Predictions of a model fitted to DFT for possibly hypothetical materials:

The nitrogen vacancy in Sr(TeCN)₂ (C2/c) was studied in ML-hybrid DFT (HSE06) (remark: further charges may be stable), where its (1+/0) thermodynamic transition level above the valence band edge equals 1.21 eV.
Within ML-r2SCAN with HSE06 band edges, a substitutional iron impurity at the zinc site in CuZn₂GaS₄ (I4̄2m) (remark: further charges may be stable) is found to have a (1+/0) thermodynamic transition level above the valence band edge of 0.56 eV.
Within ML-hybrid DFT (HSE06), the oxygen vacancy in BaSeO₃ (P2₁/m) (remark: further charges may be stable) is found to have a (1+/0) thermodynamic transition level above the valence band edge of 2.04 eV.
Within ML-DD-RSH-CAM, a substitutional lanthanum impurity at the barium site in BaHgSe₂ (Pmc2₁) (remark: further charges may be stable) is found to have a (1+/0) thermodynamic transition level above the valence band edge of 1.82 eV.